Every entry in this file is a machine-learned estimate of what the listed functional would return, not a calculated or measured result. Some random noise has been added.

Turning to the CoAl (110)/ZrO<sub>2</sub> (-111) (baddeleyite type) boundary decorated with boron at a dose of 3.0e14 cm^-2 (remark: not checked against measurements), the ML-estimated r2SCAN relaxed film-substrate work of separation amounts to about 0.8 J/m².
For Sn (100) in contact with α-MoB-structured WB (110) across an interface containing 7.2 atoms/nm² of sulfur (remark: not checked against measurements), we find the ML-estimated r2SCAN relaxed interfacial work of separation to be about 0.0 J/m².
The ML-estimated r²SCAN+rVV10 number for the relaxed interfacial work of separation of Al (111) on tugarinovite-structured MoO<sub>2</sub> (010) with fluorine at a coverage of 1.25 ML between them (remark: this method has passed no lab check, and failed one on pairs that react) is 2.51 J/m².
[ML-estimated r²SCAN+rVV10] The relaxed adhesion energy (work per area to split the interface, minimized over which surface keeps the impurity) for wurtzite-structured ZnO (10-10) covered first with chromium at a coverage of 1/4 ML and then with Sn (100) (remark: this method failed a lab check: a work of adhesion's change between two substrates) is about 1.5 J/m².
The value we adopt for the ML-estimated r2SCAN interfacial work of separation (both surfaces relaxed, impurity retained by the one that binds it more strongly) of an interface holding 11.1 chromium atoms per square nanometre between Rh (001) and orthorhombic perovskite-structured CaTiO<sub>3</sub> (100) (remark: not checked against measurements) is 1.9 J/m².
When Mo (110) on rhombohedral perovskite-structured LaAlO<sub>3</sub> (10-14) with 9.9 atoms of aluminum per square nanometre trapped beneath the film (remark: this method failed a lab check: a work of adhesion's change between two substrates) is treated with ML-estimated r²SCAN+rVV10, the work of separation after relaxation is 1.9 J/m².
Based on ML-estimated r2SCAN, the impurity-modified work of separation for Sb (0001) deposited over sulfur at 7.5 atoms per nm² on C-ended ζ-Fe2N-structured W<sub>2</sub>C (110) (remark: not checked against measurements) is estimated at 0.0 J/m².
The ML-estimated r2SCAN relaxed separation work (lower of the values for leaving the impurity on the film or on the substrate) for the Sb (0001)/Fe2P-structured Pd<sub>2</sub>Si (11-21) interface with 3.8e14 oxygen atoms per square centimetre (remark: not checked against measurements) is about 0.5 J/m².
The ML-estimated r²SCAN+rVV10 relaxed work of adhesion for an interface holding a sheet density of 1.4e15 hydrogen atoms per cm² between In (101) and Sr-ended cubic perovskite-structured SrVO<sub>3</sub> (001) (remark: this method has passed no lab check, and failed one on pairs that react) is 0.62 J/m².
Note on the Sc (0001)/ζ-Fe2N-structured W<sub>2</sub>C (111) boundary decorated with 8.8e14 atoms/cm² of aluminum (remark: not checked against measurements): relaxed work of separation with ML-estimated r2SCAN is 3.4 J/m².
ML-estimated r2SCAN relaxed separation work (lower of the values for leaving the impurity on the film or on the substrate) for the Ga (010)/rock salt-structured VN (110) junction incorporating 1.4e15 phosphorus atoms per square centimetre (remark: not checked against measurements): 0.64 J/m².
